Machine-learning estimates, not calculations

At the ML-predicted HSE06 level, Na at an interstitial site and the Na_Hf substitutional defect side by side in baddeleyite-type HfO2 shows a binding energy when E_F lies at the conduction band's bottom of 1.02 eV.